# Output of a DFT surrogate

ML-r2SCAN run on Nb8Ge (Fmmm) finished: least unscreened plasma energy over polarisations = 3.16 eV
ML-r2SCAN run on Hf2Ti2Al11Co2Sb2 (P-3m1) finished: least unscreened plasma energy over polarisations = 1.74 eV
ML-r2SCAN run on Y2HfRu (Imm2) finished: least unscreened plasma energy over polarisations = 3.13 eV
ML-r2SCAN run on NbAsZn2 (Pnma) finished: least unscreened plasma energy over polarisations = 1.80 eV
ML-r2SCAN+rVV10 run on Ca3Ge7 (Cmmm) finished: least unscreened plasma energy over polarisations = 3.05 eV
ML-r2SCAN run on CaY8In4Ag3Sn5 (Imm2) finished: least unscreened plasma energy over polarisations = 1.35 eV
ML-r2SCAN run on Ta10AlCrRh (Amm2) finished: least unscreened plasma energy over polarisations = 2.71 eV
ML-r2SCAN+rVV10 run on BiRuTe (R-3m) finished: least unscreened plasma energy over polarisations = 1.85 eV
ML-r2SCAN+rVV10 run on Sr24NiIr3Pt3Au (Cm) finished: least unscreened plasma energy over polarisations = 1.61 eV
ML-r2SCAN run on Sc2IrB10 (Pbam) finished: least unscreened plasma energy over polarisations = 2.62 eV
ML-r2SCAN run on BaPdP2 (Cmmm) finished: least unscreened plasma energy over polarisations = 2.27 eV
ML-r2SCAN run on Mg5Co2In5 (C2/m) finished: least unscreened plasma energy over polarisations = 3.10 eV
ML-r2SCAN run on SrErGa3PdPt3 (Cm) finished: least unscreened plasma energy over polarisations = 3.12 eV
ML-r2SCAN run on SrLa2Al2 (P4/nmm) finished: least unscreened plasma energy over polarisations = 1.21 eV
ML-r2SCAN run on SrLa2In2 (P4/nmm) finished: least unscreened plasma energy over polarisations = 1.15 eV
ML-r2SCAN run on W3CoRu2 (P4/mmm) finished: least unscreened plasma energy over polarisations = 3.76 eV
ML-r2SCAN run on K4SbSe (P4/mmm) finished: least unscreened plasma energy over polarisations = 0.28 eV
ML-r2SCAN run on AgSc2Rh3 (P4/mmm) finished: least unscreened plasma energy over polarisations = 4.40 eV
ML-r2SCAN run on Zn3Ni5Sn4IrPt4 (P2/m) finished: least unscreened plasma energy over polarisations = 3.54 eV
ML-r2SCAN run on Pd4Pt5Ba2 (C2/m) finished: least unscreened plasma energy over polarisations = 2.15 eV
ML-r2SCAN run on DyGa2P (Pnma) finished: least unscreened plasma energy over polarisations = 1.88 eV
ML-r2SCAN run on CaIr2Zn9 (I41/amd) finished: least unscreened plasma energy over polarisations = 3.23 eV
ML-r2SCAN+rVV10 run on Ba6NiNb (C2/m) finished: least unscreened plasma energy over polarisations = 1.45 eV
ML-r2SCAN run on LaPd2Ga (Cmc21) finished: least unscreened plasma energy over polarisations = 2.60 eV